Formula  Method  Remark  Effective gate work function φ_m,eff [eV]
crystalline Hf3TaN4 on amorphous ZrO2  ML-r2SCAN meta-GGA  a learned potential made the glass; this method failed a lab check  4.1
crystalline Hf3AlC4 on amorphous ZrO2  ML-r2SCAN meta-GGA  a learned potential made the glass; this method failed a lab check  3.7
crystalline VC/a-HfO2  ML-r2SCAN meta-GGA  a learned potential made the glass; this method failed a lab check  4.5
Ti3W/a-SiO2  ML-r2SCAN meta-GGA  a learned potential made the glass; this method failed a lab check  3.7
crystalline Zr3AlN4/a-HfSiO4  ML-r2SCAN meta-GGA  a learned potential made the glass; this method failed a lab check  4.3
ZrCd on amorphous HfO2  ML-r2SCAN meta-GGA  a learned potential made the glass; this method failed a lab check  3.6
crystalline Os on amorphous SiO2  ML-r2SCAN meta-GGA  a learned potential made the glass; this method failed a lab check  4.8
largely disordered ScCo/a-Al2O3  ML-r2SCAN meta-GGA  a learned potential made the glass; this method failed a lab check  3.4
Ba3Hf/a-Al2O3, interfacial oxygen 7 nm⁻²  ML-r2SCAN meta-GGA  a learned potential made the glass; this method failed a lab check  3.1
Ag3Pb/a-ZrO2, interfacial oxygen 4.5 nm⁻²  ML-r2SCAN meta-GGA  a learned potential made the glass; this method failed a lab check  5.1
Ta3Ir on amorphous HfO2 with 2 O/nm² between them  ML-r2SCAN meta-GGA  a learned potential made the glass; this method failed a lab check  3.9
crystalline VWN2/a-HfO2  ML-r2SCAN meta-GGA  a learned potential made the glass; this method failed a lab check  3.9
crystalline Hf3RuC4 on amorphous ZrO2 with 4.5 O/nm² between them  ML-r2SCAN meta-GGA  a learned potential made the glass; this method failed a lab check  3.6
crystalline Mo3VN4/a-HfO2, interfacial oxygen 2 nm⁻²  ML-r2SCAN meta-GGA  a learned potential made the glass; this method failed a lab check  4.5
crystalline NiOs/a-HfO2  ML-r2SCAN meta-GGA  a learned potential made the glass; this method failed a lab check  4.6
Co3Fe/a-HfO2  ML-r2SCAN meta-GGA  a learned potential made the glass; this method failed a lab check  4.2
MnZr/a-HfSiO4  ML-r2SCAN meta-GGA  a learned potential made the glass; this method failed a lab check  3.9
Au3Pt/a-Al2O3, interfacial oxygen 7 nm⁻²  ML-r2SCAN meta-GGA  a learned potential made the glass; this method failed a lab check  6.5
Tl3Co on amorphous Al2O3  ML-r2SCAN meta-GGA  a learned potential made the glass; this method failed a lab check  3.8
Mo3V on amorphous HfSiO4  ML-r2SCAN meta-GGA  a learned potential made the glass; this method failed a lab check  4.1
BeTi on amorphous ZrO2 with 7 O/nm² between them  ML-r2SCAN meta-GGA  a learned potential made the glass; this method failed a lab check  3.7
Nb3Mo/a-HfSiO4, interfacial oxygen 7 nm⁻²  ML-r2SCAN meta-GGA  a learned potential made the glass; this method failed a lab check  4.5
crystalline WMnC2 on amorphous ZrO2  ML-r2SCAN meta-GGA  a learned potential made the glass; this method failed a lab check  4.3
MoIn/a-ZrO2  ML-r2SCAN meta-GGA  a learned potential made the glass; this method failed a lab check  4.0
Ag3Ru on amorphous HfSiO4 with 7 O/nm² between them  ML-r2SCAN meta-GGA  a learned potential made the glass; this method failed a lab check  5.8
Lu3Ga/a-SiO2  ML-r2SCAN meta-GGA  a learned potential made the glass; this method failed a lab check  3.4
Mn on amorphous HfO2  ML-r2SCAN meta-GGA  a learned potential made the glass; this method failed a lab check  4.0
crystalline Nb3PtN4/a-HfO2  ML-r2SCAN meta-GGA  a learned potential made the glass; this method failed a lab check  4.1
Ca3Si on amorphous HfO2  ML-r2SCAN meta-GGA  a learned potential made the glass; this method failed a lab check  3.2
AlW on amorphous HfSiO4  ML-r2SCAN meta-GGA  a learned potential made the glass; this method failed a lab check  4.0
crystalline IrW/a-HfO2  ML-r2SCAN meta-GGA  a learned potential made the glass; this method failed a lab check  4.4
IrTl/a-HfO2, interfacial oxygen 7 nm⁻²  ML-r2SCAN meta-GGA  a learned potential made the glass; this method failed a lab check  5.2